Machine-learning estimates, not calculations

Compound	Method	Remark	Work of separation W$_{sep}$ [J/m²]
cubic FeCo(110)/trigonal SiO$_2$(01$\bar{1}$1) interface	estimated r2SCAN+rVV10	this method failed a lab check: work of separation	2.02
Ce(001) in contact with C49-type HfSi$_2$(111)	estimated r2SCAN+rVV10	this method has passed no lab check, and failed one on pairs that react	3.02
cubic TbN(100)/cubic Sc$_2$O$_3$(100) interface	estimated r2SCAN+rVV10	-	1.53
Li(110) in contact with Co2Si-type Ni$_2$Si(101)	estimated r2SCAN+rVV10	this method has passed no lab check, and failed one on pairs that react	2.56
P4/mmm FePt(001) on Pnma Cr3C2(100)	estimated r2SCAN+rVV10	-	5.73
P-3m1 SrMg2N2(0001) on R-3m RbSmO2(0001)	estimated r2SCAN+rVV10	-	0.22
TaN(11$\bar{2}$0) (P$\bar{6}$m2)/SiO$_2$(101) (P4$_1$2$_1$2) interface	estimated r2SCAN+rVV10	this method failed a lab check: work of separation	2.68
rhombohedral MgPdF$_6$(01$\bar{1}$2)/rhombohedral Ga$_2$O$_3$(01$\bar{1}$2) interface	estimated r2SCAN+rVV10	-	0.79
cubic BaF$_2$(111)/hexagonal ZnS(0001)A interface	estimated r2SCAN+rVV10	-	0.58
hexagonal WC(10$\bar{1}$1)/orthorhombic CaTi$_2$O$_4$(010) interface	estimated r2SCAN+rVV10	-	2.85
tetragonal TiAl$_3$(001)/cubic ScPt$_3$(100) interface	estimated r2SCAN+rVV10	-	5.93
trigonal CaCd$_2$As$_2$(0001)/rhombohedral KErS$_2$(10$\bar{1}$4) interface	estimated r2SCAN+rVV10	-	0.69
trigonal Sc$_2$C(0001)/rhombohedral PtTe(0001) interface	estimated r2SCAN+rVV10	-	2.24
orthorhombic V$_2$C(110)/cubic ScAl$_3$(111) interface	estimated r2SCAN+rVV10	-	3.42
hexagonal Zn(0001)/hexagonal LaGa$_2$(0001) interface	estimated r2SCAN+rVV10	-	1.97
Pm-3m ZrRh3(110) on P63/mmc La(0001)	estimated r2SCAN+rVV10	-	4.33
orthorhombic Sr$_2$Ta$_2$O$_7$(010)/cubic La$_2$O$_3$(110) interface	estimated r2SCAN+rVV10	-	1.59
hexagonal Co(0001)/trigonal BaMg$_2$Bi$_2$(0001) interface	estimated r2SCAN+rVV10	this method failed a lab check: work of separation	1.67
Pmn21 AgCd2GaS4(100) on Fm-3m NaCl(110)	estimated r2SCAN+rVV10	-	0.4
rhombohedral MoB$_2$(10$\bar{1}$1)/orthorhombic ScGe(111) interface	estimated r2SCAN+rVV10	-	2.97
cubic Ba$_3$SnO(110)/cubic Ag$_2$O(110) interface	estimated r2SCAN+rVV10	this method failed a lab check: work of separation	2.32
Pbcn Mo2C(010) on R-3 MgPdF6(01-12)	estimated r2SCAN+rVV10	this method failed a lab check: work of separation	4.73
tetragonal NbIr(101)/orthorhombic P(010) interface	estimated r2SCAN+rVV10	this method failed a lab check: work of separation	2.55
tetragonal CoSn$_2$(110)/tetragonal CoPt(001) interface	estimated r2SCAN+rVV10	-	3.18